Estimates for ideal, clean interfaces

Y(0001) on top of baddeleyite-structured ZrO<sub>2</sub>(001) by ML-predicted r2SCAN+rVV10 (remark: this method failed a lab check: a work of adhesion's change between two substrates) → separation work 2.4 J m⁻²
hexagonal ZnO(11-20) on a monoclinic HfZrO<sub>4</sub>(102) [ferroelectric hafnia (210)] substrate by ML-predicted r2SCAN+rVV10 → ideal work of separation (W<sub>sep</sub>) 1.57 J m⁻²
orthorhombic InS(101) on a cubic CdS(110) substrate by ML-predicted r2SCAN+rVV10 → ideal work of separation (W<sub>sep</sub>) 0.52 J m⁻²
MoSi2-type TaNi<sub>2</sub>(001) on an orthorhombic Ta<sub>5</sub>B<sub>6</sub>(010) substrate by ML-predicted r2SCAN+rVV10 → ideal work of separation (W<sub>sep</sub>) 6.7 J m⁻²
hexagonal MgB<sub>2</sub>(0001) on a cubic Ca(100) substrate by ML-predicted r2SCAN+rVV10 → ideal work of separation (W<sub>sep</sub>) 3.1 J m⁻²
trigonal HfTe<sub>2</sub>(0001) on a trigonal NiTe<sub>2</sub>(0001) substrate by ML-predicted r2SCAN+rVV10 → ideal work of separation (W<sub>sep</sub>) 0.41 J m⁻²
hexagonal SrPd<sub>5</sub>(0001) on a monoclinic Ir<sub>4</sub>Si<sub>5</sub>(001) substrate by ML-predicted r2SCAN+rVV10 → ideal work of separation (W<sub>sep</sub>) 4.46 J m⁻²
P6/mmm ThNi2(10-10) on Pm-3m PbTiO3(100) by ML-predicted r2SCAN+rVV10 (remark: this method failed a lab check: work of separation) → ideal work of separation (W<sub>sep</sub>) 3.45 J m⁻²
cubic PdCu<sub>3</sub>(110) on an orthorhombic LiC(011) substrate by ML-predicted r2SCAN+rVV10 (remark: this method failed a lab check: work of separation) → ideal work of separation (W<sub>sep</sub>) 2.06 J m⁻²
cubic ScSe(100) on an orthorhombic NaAlF<sub>4</sub>(010) substrate by ML-predicted r2SCAN+rVV10 (remark: this method failed a lab check: work of separation) → ideal work of separation (W<sub>sep</sub>) 0.18 J m⁻²
fcc Th(111) on a hexagonal CrSb(0001) substrate by ML-predicted r2SCAN+rVV10 → ideal work of separation (W<sub>sep</sub>) 2.46 J m⁻²
fluorite-type NiSi<sub>2</sub>(111) on an orthorhombic Na<sub>2</sub>PtO<sub>2</sub>(001) substrate by ML-predicted r2SCAN+rVV10 (remark: this method failed a lab check: work of separation) → ideal work of separation (W<sub>sep</sub>) 0.59 J m⁻²
cubic CoGa(110) on a tetragonal GeO<sub>2</sub>(101) substrate by ML-predicted r2SCAN+rVV10 (remark: this method failed a lab check: work of separation) → ideal work of separation (W<sub>sep</sub>) 1.31 J m⁻²
Pm-3m BaMoO3(111) on P4/nmm PbClF(001) by ML-predicted r2SCAN+rVV10 (remark: this method failed a lab check: work of separation) → ideal work of separation (W<sub>sep</sub>) 1.14 J m⁻²
fcc Al(111) on a fcc Rh(111) substrate by ML-predicted r2SCAN+rVV10 → ideal work of separation (W<sub>sep</sub>) 4.84 J m⁻²
orthorhombic BaPdS<sub>2</sub>(110) on a trigonal MgCl<sub>2</sub>(0001) substrate by ML-predicted r2SCAN+rVV10 → ideal work of separation (W<sub>sep</sub>) 0.23 J m⁻²
Fm-3m Co2MnGa(110) on F-43m TiNiSn(110) by ML-predicted r2SCAN+rVV10 (remark: this method failed a lab check: work of separation) → ideal work of separation (W<sub>sep</sub>) 4.29 J m⁻²
bcc Nb(111) on a fcc Pt(110) substrate by ML-predicted r2SCAN+rVV10 → ideal work of separation (W<sub>sep</sub>) 6.64 J m⁻²
hexagonal GaN(0001)A on a trigonal Hf<sub>2</sub>N<sub>2</sub>S(0001) substrate by ML-predicted r2SCAN+rVV10 → ideal work of separation (W<sub>sep</sub>) 3.22 J m⁻²
CrB-type NiB(010) on an orthorhombic Ru<sub>4</sub>Si<sub>3</sub>(001) substrate by ML-predicted r2SCAN+rVV10 → ideal work of separation (W<sub>sep</sub>) 3.42 J m⁻²
cubic Rb<sub>2</sub>O(111) on a tetragonal K<sub>2</sub>MgH<sub>4</sub>(001) substrate by ML-predicted r2SCAN+rVV10 → ideal work of separation (W<sub>sep</sub>) 0.23 J m⁻²
cubic ScSb(100) on a rhombohedral Ba<sub>2</sub>BiSbO<sub>6</sub>(10-14) substrate by ML-predicted r2SCAN+rVV10 (remark: this method failed a lab check: work of separation) → ideal work of separation (W<sub>sep</sub>) 1.45 J m⁻²
Tl(0001) on top of K-ended KMgF<sub>3</sub>(001) by ML-predicted r2SCAN+rVV10 (remark: this method failed a lab check: a work of adhesion's change between two substrates) → separation work 0.25 J m⁻²
orthorhombic ScGe(001) on a rhombohedral RbDyS<sub>2</sub>(0001) substrate by ML-predicted r2SCAN+rVV10 (remark: this method failed a lab check: work of separation) → ideal work of separation (W<sub>sep</sub>) 0.25 J m⁻²